- MoBO4 in I41/amd, (101) surface: an ML model of the study of adsorption in HSE06 (starting from r2SCAN's structures) F adsorption energy (HSE06) -0.04 eV
- Ni4Pt3ScSr6 (111) in Pm-3n, cubic: ML-RPBE RPBE ΔE_ads(*N) -0.68 eV